Estimated by a model fitted to DFT

SiC (F-43m), vacancy-mediated Bi diffusion, 3C, on C's site, paired with a vacancy of C, charge -2
functional: surrogate HSE06
hopping barrier for long-range diffusion: 5.19 eV

cubic BN, substitutional Ti on the B sublattice next to a H_i interstitial
functional: surrogate HSE06
fixed-charge binding energy for Ti_B(0) + H_i(+1) → Ti_B–H_i(+1): 1.25 eV

zinc-blende InP, As atom occupying an In site paired with a H_i interstitial
functional: estimated HSE06
binding energy (positive if they attract) (As_In(0) + H_i(+1) → As_In–H_i(+1)): 1.25 eV

θ-Al2O3, Zr atom occupying an Al site beside substitutional N on the O sublattice
functional: surrogate HSE06
binding energy (positive if they attract) (between neutral defects): 3.76 eV